Estimates, from a fitted model

Columns: ML-estimated mean atomic volume [Å³]; ML-estimated formation enthalpy per atom [eV/atom]; ML-estimated highest optical phonon frequency [meV]; ML-estimated bulk modulus K [GPa]
Ba2Dy2Te3O2: 28.2 -2.55 58.2 49
PdW6Cl14: 24.2 -0.91 52.6 22
YbGa8Co2: 16.31 -0.37 37.9 100
Cd3Co: 18.30 0.08 25.8 80
RhGe3B3: 12.41 -0.14 86.6 160
Ba2B2Se7: 26.5 -1.00 101 25
Er0.5Tm0.5VO4: 13.07 -3.17 112 140
Tb16C4Br23: 27.6 -1.80 51.8 31